Q: What does ML-r2SCAN+rVV10 give for RbTi3Te5 (space group P6/mmm)?
A: The incompressibility K is 29 GPa.

Task: estimate the ML-r²SCAN result for Ti4Mo3Ru (space group Pmmm).
Answer: incompressibility K 191 GPa

Q: What does ML-r2SCAN+rVV10 give for MgHgSi₂P₄ (space group No. 82)?
A: The incompressibility K is 81 GPa.

Task: estimate the ML-r2SCAN+rVV10 result for C₆H₄F₂CuN₂Se (space group No. 11).
Answer: incompressibility K 17 GPa

Q: What does ML-r2SCAN+U give for Na₃LiMgMn₅O₁₃ (space group No. 14)?
A: The incompressibility K is 92 GPa.

Q: What does ML-r2SCAN+U give for YGe₂O₅ (space group No. 59)?
A: The incompressibility K is 108 GPa.

Task: estimate the ML-r²SCAN result for the Li-Sr-Ga compound LiSrGa₄ (space group No. 55).
Answer: incompressibility K 49 GPa

Q: What does ML-r2SCAN+rVV10 give for Mg₃AlNiSb₂Pb (space group No. 129)?
A: The incompressibility K is 59 GPa.

Task: estimate the ML-r²SCAN result for Mn₆Al₃SiSn₂ (space group No. 12).
Answer: incompressibility K 79 GPa

Q: What does ML-r²SCAN give for tungsten ruthenium boride (W₂RuB₂) (space group No. 71)?
A: The incompressibility K is 329 GPa.

Q: What does ML-r²SCAN give for the Fe-Ag-Pt-Al compound FeAgPtAl (space group No. 25)?
A: The incompressibility K is 153 GPa.

Task: estimate the ML-r²SCAN result for Zr₆Ge₂Sb (space group No. 189).
Answer: incompressibility K 123 GPa